Rough figures, taken from calculations and perturbed at random

According to approximate HSE06, F on O's site next to a vacancy of O in bromellite (BeO) has a binding energy (positive if they attract) (F_O(+1) + v_O(0) → F_O–v_O(+1)) of -0.04 eV.
According to approximate HSE06, the Si_Hf-Si_Hf pair in baddeleyite-type HfO2 has a neutral complex dissociation energy of 0.53 eV.
At the approximate HSE06 level, vacancy-assisted F on N sites (with V_N) in the +3 charge state in Si2N2O (Cmc21) (orthorhombic) (remark: r2SCAN's barrier changed by -0.31 eV from the smaller supercell to the larger, so it may not be converged in the cell's size; The guest and the vacancy have formal charges of one sign, so they may repel, and be kept together only by the definition; At the highest saddle the closed shell isn't the lowest electronic state) shows a migration barrier (along [0 1 0]) of 4.21 eV.
At the approximate r2SCAN level, La migration by the vacancy mechanism in SnO2 (P42/mnm) (rutile, on Sn's site, paired with a vacancy of Sn, charge -5) (remark: The guest and the vacancy have formal charges of one sign, so they may repel, and be kept together only by the definition) shows a migration barrier (along [0 0 1]) of 3.05 eV.